Machine-learning estimates, not calculations

compound & space group & system & method & remark & result \\
\hline
hafnium oxide & Pca2$_{1}$ & Cr interstitial neighboring Sr incorporated on the Hf sublattice & ML-estimated DFT-HSE06 & shallow levels aren't counted & charge-state transition level (−3/−4) referenced to the VBM 5.68 eV \\
3C-SiC & F-43m & B on Si's site next to K on C's site & ML-DFT-HSE06 & shallow levels aren't counted & charge-state transition level (−1/−2) referenced to the VBM 2.06 eV \\
wurtzite GaN & P63mc & O on N's site next to interstitial Fe & ML-DFT-HSE06 & shallow levels aren't counted & charge-state transition level (+2/+1) referenced to the VBM 1.93 eV \\